These notes report only estimates from a machine-learned model of what the named methods would give, not calculations or measurements. Some random noise has been added.

What does estimated DFT-HSE06 give for the binding energy (positive if they attract) (between neutral defects) of interstitial S next to interstitial Zr in monoclinic HfO2 (P21/c)? 5.58 eV.
At the estimated DFT-HSE06 level, the binding energy (positive if they attract) (between neutral defects) for a nitrogen monovacancy neighboring interstitial vanadium in h-boron nitride (P63/mmc) is about 3.03 eV.
The estimated DFT-HSE06 binding energy (positive if they attract) (between neutral defects) for a N–C defect pair (N_O–C_O) in zircon (ZrSiO₄) is 1.5 eV.
Turning to a complex of As-site Sb and Fe at an interstitial site (Sb_As–Fe_i) in zinc blende gallium monoarsenide (F-43m), the estimated DFT-HSE06 binding energy of the complex (neutral pair from neutral constituents, positive means attraction) amounts to about 0.13 eV.
For the best-site segregation energy (interface minus semiconductor interior) for amorphous In₀.₈Nb₀.₂O₁.₇ on silicon (001) with the B_Si substitutional defect at the interface (remark: an idealized interface; a learned potential made the glass), the estimated DFT-r2SCAN value is -0.5 eV.
With the estimated r2SCAN+rVV10 functional, the relaxed film-substrate work of separation for copper (111) on corundum-structured alumina (11-20) with 9.4 atoms of S per square nanometre trapped beneath the film (remark: this method failed a lab check: a work of adhesion's change between two substrates) works out to about 0.2 J/m2.
Question: For the CuAu (101)/tungsten disilicide (101) junction incorporating Zr at an areal density of 10.2 nm^-2 (remark: not checked against measurements), what is the impurity-modified work of separation in estimated DFT-r2SCAN? Answer: 3.01 J/m2.
Estimated DFT-r2SCAN predicts the interfacial segregation energy (energy at the preferred interface site, taking the semiconductor interior as zero) for P on a host lattice site at an interface site in the amorphous hafnium silicate/silicon (001) stack (remark: an idealized interface; a learned potential made the glass) to be -0.6 eV.
